Output of a DFT surrogate for real and hypothetical materials.

## GdB2/GaSb (100)
ML-r2SCAN with HSE06 band edges results
remark: this method failed a lab check; 4f levels left out
p-type barrier height: 0.28 eV